Neural-network predictions for real and hypothetical materials.

With ML-r²SCAN with HSE06 band edges, we obtain for the F_O defect in monoclinic Ca3O6W in P2_1/c (remark: further charges may be stable) a transition level above valence band (+1/0) of 3.91 eV.
Calculations on the Vac_Pb defect in monoclinic Br2CdH4N2Pb4 in C2/m with ML-DD-RSH-CAM (remark: further charges may be stable) yield a transition level above valence band (+1/0) of 0.69 eV.
With ML-HSE06, we obtain for the H_i defect in monoclinic Bi2Se3 in C2/m (remark: further charges may be stable) a transition level above valence band (+1/0) of 0.83 eV.
Calculations on the F_Te defect in tetragonal Cu2HgSiTe4 in I-42m with ML-HSE06 (remark: further charges may be stable) yield a transition level above valence band (+1/0) of 0.80 eV.